Hf2Fe2LaRhAl2 (P-4m2) by ML-DFT (r2SCAN) → elastic modulus c12 51 GPa